Approximate values from a learned model for possibly hypothetical materials (not first-principles results).

Calculations on a Ni3Ge(110) [Pm-3m]/ZrGeO4(103) [I41/a] stack, fit 3 with ML-r2SCAN+rVV10 with HSE06 band edges (remark: this method failed a lab check) yield a Schottky barrier Φ_n of 2.4 eV.
Calculations on a Nb2GaC(0001) [P63/mmc]/GeO2(100) [P42/mnm] stack, fit 2 with ML-r2SCAN+rVV10 with HSE06 band edges (remark: this method failed a lab check) yield a Schottky barrier Φ_n of -0.1 eV.
Calculations on a La2BiO2(101) [I4/mmm]/NdGaO3(001) [Pnma] stack with ML-r2SCAN+rVV10 with HSE06 band edges (remark: this method failed a lab check; 4f levels left out) yield a Schottky barrier Φ_n of 1.7 eV.
With ML-r2SCAN+rVV10 with HSE06 band edges, we obtain for a GdSb(100) [Fm-3m]/LiCl(100) [Fm-3m] stack (remark: this method failed a lab check; 4f levels left out) a Schottky barrier Φ_n of 3.4 eV.
With ML-r2SCAN+rVV10 with HSE06 band edges, we obtain for a TiH2(101) [I4/mmm]/WO3(001) [P4/nmm] stack (remark: this method failed a lab check) a Schottky barrier Φ_n of -0.9 eV.
Calculations on an Al(110) [Fm-3m]/NaLuS2(10-14) [R-3m] stack with ML-r2SCAN+rVV10 with HSE06 band edges (remark: this method failed a lab check) yield a Schottky barrier Φ_n of 0.7 eV.
With ML-r2SCAN+rVV10 with HSE06 band edges, we obtain for Pnma MoGe2(100) on Fm-3m KCl(100) (remark: this method failed a lab check) a Schottky barrier Φ_n of 3.4 eV.
With ML-r2SCAN+rVV10 with HSE06 band edges, we obtain for a TaRu(101) [P4/mmm]/Bi12SiO20(110) [I23] stack (remark: this method failed a lab check) a Schottky barrier Φ_n of 1.2 eV.
With ML-r2SCAN+rVV10 with HSE06 band edges, we obtain for an YSi2(001) [I41/amd]/La2TiO5(010) [Pnma] stack (remark: this method failed a lab check) a Schottky barrier Φ_n of 1.3 eV.
With ML-r2SCAN+rVV10 with HSE06 band edges, we obtain for a NiS(02-21) [R3m]/MgO(100) [Fm-3m] stack (remark: this method failed a lab check) a Schottky barrier Φ_n of 4.7 eV.
With ML-r2SCAN+rVV10 with HSE06 band edges, we obtain for a WP2(010) [Cmc21]/MgTiO3(0001) [R-3] stack (remark: this method failed a lab check) a Schottky barrier Φ_n of 3.4 eV.
Calculations on Fm-3m HfC(100) on P-3m1 CaMg2Bi2(10-11) with ML-r2SCAN+rVV10 with HSE06 band edges (remark: this method failed a lab check) yield a Schottky barrier Φ_n of 1.1 eV.
Calculations on C2/m CoGe(100) on Cmc21 Al4CO4(110) with ML-r2SCAN+rVV10 with HSE06 band edges (remark: this method failed a lab check) yield a Schottky barrier Φ_n of 2.7 eV.
With ML-r2SCAN+rVV10 with HSE06 band edges, we obtain for a TiSi2(010) [Fddd]/KNbO3(100) [Amm2] stack, fit 2 (remark: this method failed a lab check) a Schottky barrier Φ_n of 0.0 eV.
With ML-r2SCAN+rVV10 with HSE06 band edges, we obtain for a Hf(10-10) [P63/mmc]/SrHfO3(010) [Pnma] stack, fit 2 (remark: this method failed a lab check) a Schottky barrier Φ_n of 1.4 eV.
With ML-r2SCAN+rVV10 with HSE06 band edges, we obtain for a MoP(0001) [P-6m2]/Te4O9(0001) [R-3] stack (remark: this method failed a lab check) a Schottky barrier Φ_n of 0.8 eV.
Calculations on Fm-3m Au(100) on P3121 Se(10-10) with ML-r2SCAN+rVV10 with HSE06 band edges (remark: this method failed a lab check) yield a Schottky barrier Φ_n of 0.7 eV.
Calculations on a TaN(10-10) [P-62m]/Ba3GeO(010) [Pnma] stack with ML-r2SCAN+rVV10 with HSE06 band edges (remark: this method failed a lab check) yield a Schottky barrier Φ_n of 0.6 eV.
With ML-r2SCAN+rVV10 with HSE06 band edges, we obtain for a Ti2InN(0001) [P63/mmc]/CoCr2O4(110) [Fd-3m] stack (remark: this method failed a lab check) a Schottky barrier Φ_n of 1.6 eV.
Calculations on a TiAl(001) [P4/mmm]/RuSb2(010) [Pnnm] stack, fit 3 with ML-r2SCAN+rVV10 with HSE06 band edges (remark: this method failed a lab check) yield a Schottky barrier Φ_n of -0.1 eV.
With ML-r2SCAN+rVV10 with HSE06 band edges, we obtain for a Co(10-11) [P63/mmc]/SrIn2O4(001) [Pnma] stack (remark: this method failed a lab check) a Schottky barrier Φ_n of 0.3 eV.
Calculations on a TiW(110) [Fd-3m] [bcc (110)]/BeS(110) [F-43m] stack, fit 2 with ML-r2SCAN+rVV10 with HSE06 band edges (remark: this method failed a lab check) yield a Schottky barrier Φ_n of 1.1 eV.
Calculations on a MoO2(100) [P42/mnm]/PbSe(100) [Fm-3m] stack, fit 2 with ML-r2SCAN+rVV10 with HSE06 band edges (remark: this method failed a lab check) yield a Schottky barrier Φ_n of 0.6 eV.
With ML-r2SCAN+rVV10 with HSE06 band edges, we obtain for a Fe(100) [Im-3m]/SnWO4(100) [Pnna] stack (remark: this method failed a lab check) a Schottky barrier Φ_n of 0.2 eV.